ML estimates for materials that may not exist

* a-(Ta2O5)0.835(SiO2)0.165: ML-r²SCAN (remark: a learned potential made the glass) ε(0) 16.8
* non-crystalline 36MgO-34SiO₂-30BaO (mol%): ML-r²SCAN (remark: a learned potential made the glass) ε(0) 10.2
* amorphous Al52Y23Hf19Zr6 oxide: ML-r²SCAN (remark: a learned potential made the glass) ε(0) 14.0
* amorphous Ta78Al12Si10 oxide: ML-r²SCAN (remark: a learned potential made the glass) ε(0) 14.4
* amorphous Bi52Cu48 oxide: ML-r²SCAN (remark: a learned potential made the glass) ε(0) 20.9
* amorphous Hf67Al26Si7 oxynitride with 57% N: ML-r²SCAN (remark: a learned potential made the glass) ε(0) 20.1
* a-(P2O5)0.452(ZrO2)0.302(Al2O3)0.135(SiO2)0.111: ML-r²SCAN (remark: a learned potential made the glass) ε(0) 6.35
* amorphous Ta49Si44Hf7 oxide: ML-r²SCAN (remark: a learned potential made the glass) ε(0) 9.6
* a-(Bi2O3)0.63(B2O3)0.37: ML-r²SCAN (remark: a learned potential made the glass) ε(0) 20.1
* amorphous Si79La18B3 oxide: ML-r²SCAN (remark: a learned potential made the glass) ε(0) 6.68
* amorphous Sb19Ge17Se53S11: ML-r²SCAN (remark: a learned potential made the glass) ε(0) 13.1
* amorphous Ti49La28Ba15Mg8 oxide: ML-r²SCAN (remark: a learned potential made the glass) ε(0) 20.6